Estimates for ideal, clean interfaces

With ML-estimated r2SCAN+rVV10, we obtain for the NbAu2(10-10)/YIr2(110) interface an interfacial work of separation of 4.9 J/m².

With ML-estimated r2SCAN+rVV10, we obtain for the Y2BiO2(101)/Fe(110) interface an interfacial work of separation of 1.72 J/m².

With ML-estimated r2SCAN+rVV10, we obtain for Cmc21 ZrGeTe4(010) on P-43m Cu3NbS4(110) an interfacial work of separation of 0.44 J/m².

With ML-estimated r2SCAN+rVV10, we obtain for the Cu(100)/ZrSe2(0001) interface (remark: this method failed a lab check: work of separation) an interfacial work of separation of 1.09 J/m².

With ML-estimated r2SCAN+rVV10, we obtain for the Ti3AlC(100)/Cu2ZnSnSe4(100) interface (remark: this method failed a lab check: work of separation) an interfacial work of separation of 2.58 J/m².

With ML-estimated r2SCAN+rVV10, we obtain for R-3m Sb(0001) on P6/mmm SrPd5(10-10) an interfacial work of separation of 2.35 J/m².

With ML-estimated r2SCAN+rVV10, we obtain for the Mo2GaC(0001)/Sn(110) interface an interfacial work of separation of 3.19 J/m².

With ML-estimated r2SCAN+rVV10, we obtain for the Nb5Se4(110)/AgAlSe2(110) interface (remark: this method failed a lab check: work of separation) an interfacial work of separation of 0.66 J/m².

With ML-estimated r2SCAN+rVV10, we obtain for the SrNiF6(11-20)/YPO4(100) interface an interfacial work of separation of 0.41 J/m².

Calculations on Cmcm TaB(010) on R-3m PdCoO2(0001) with ML-estimated r2SCAN+rVV10 yield an interfacial work of separation of 5.84 J/m².

Calculations on the PdSb2(110)/Nb3Au(110) interface with ML-estimated r2SCAN+rVV10 yield an interfacial work of separation of 3.38 J/m².

Calculations on the BaMoO4(112)/Bi2Al4O9(001) interface with ML-estimated r2SCAN+rVV10 yield an interfacial work of separation of 0.5 J/m².

Calculations on the TiH2(112)/BaAg5(10-10) interface with ML-estimated r2SCAN+rVV10 yield an interfacial work of separation of 1.57 J/m².

With ML-estimated r2SCAN+rVV10, we obtain for the Nb3B4(101)/Pt(110) interface an interfacial work of separation of 5.42 J/m².

Calculations on the RbDyO2(10-14)/CuInSe2(101) interface with ML-estimated r2SCAN+rVV10 yield an interfacial work of separation of 0.56 J/m².

Calculations on P63/mmc Ti3SiC2(0001) on Pnma CaH2(001) with ML-estimated r2SCAN+rVV10 (remark: this method failed a lab check: work of separation) yield an interfacial work of separation of 1.7 J/m².